crystal, space group, theory, remark, predicted band gap [eV]
K5Mo4O14F, C2/c, ML-hybrid DFT (HSE06), -, 5.50
barium magnesium nitride (BaMg2N2), P-3m1, ML-DD-r2SCANH, -, 2.35
RaC2O4·H2O, C2/m, ML-hybrid DFT (HSE06), -, 4.95
YZrAsS5, P63mc, ML-HSE06+D3, -, 1.75
MnZn2PdF8, P21, ML-hybrid DFT (HSE06), -, 2.94
gold scandium sulfide (AuScS2), C2/c, ML-DD-r2SCANH with spin-orbit coupling, -, 1.98
Lu2Ti3O7Se2, Pbcm, ML-hybrid DFT (HSE06), -, 1.58
BiZnBeO2(AsO4), P21/c, ML-hybrid DFT (HSE06), -, 4.81
Ba2Ca2SiGeO8, P21/c, ML-hybrid DFT (HSE06), -, 5.91
potassium lanthanum oxide (KLaO2), P-3m1, ML-hybrid DFT (HSE06), -, 5.00
Sc4Se3SCl4, Cmm2, ML-DD-r2SCANH with spin-orbit coupling, -, 2.97
aluminum zinc cadmium telluride (Al4ZnCd7Te14), C2, ML-hybrid DFT (HSE06), -, 2.11
GeV2Br6, C2/m, ML-hybrid DFT (HSE06), -, 2.98
beryllium cobalt copper oxide (BeCo2CuO5), Pnma, ML-hybrid DFT (HSE06), -, 3.07
barium gold oxide (BaAu2O4), I41/a, an ML model of an optimally tuned hybrid with spin-orbit coupling, -, 3.35
intermetallic Sr2MgBi2, Ibam, ML-hybrid DFT (HSE06), -, 0.93
magnesium manganese titanium oxide (MgMn3TiO8), C2/m, ML-hybrid DFT (HSE06), -, 2.54
Li2CdSiTe3S, Cm, ML-GW (G0W0 from r2SCAN), -, 2.78
intermetallic MgTiIrGa, F-43m, ML-hybrid DFT (HSE06), -, 1.34
Sr5Ga6Pb3Au6O29, P21/c, ML-hybrid DFT (HSE06), -, 2.73
Rb4Y3ScS8, R-3m, ML-evGW0, -, 4.00
InUO4F, C2/m, ML-GW (G0W0 from r2SCAN), -, 4.79
CaHf8Co2Sn3O25, P4332, ML-G0W0 with spin-orbit coupling, -, 4.09
sodium tin bromide (NaSnBr3), Pnma, ML-hybrid DFT (HSE06), -, 3.27
cesium yttrium bismuth telluride (Cs3Y2BiTe6), C2/m, ML-hybrid DFT (HSE06), -, 2.48
K3Na7Po2Te6Pd3, Cmc21, ML-HSE06 with spin-orbit coupling, -, 0.67
nitrogen pentoxide (N2O5), Cm, ML-evGW0, -, 7.24
gadolinium holmium oxide (GdHo3O6), C2, ML-HSE06 with spin-orbit coupling, 4f levels left out, 5.40
RbTi6O11N, C2/c, ML-hybrid DFT (HSE06), -, 3.59
palladium niobium oxide (PdNb2O6), P42/mnm, ML-hybrid DFT (HSE06), -, 2.41
Na3As, P63cm, ML-GW (G0W0 from r2SCAN), -, 1.15
Ga2AlS4, P3121, ML-HSE06 with spin-orbit coupling, -, 2.95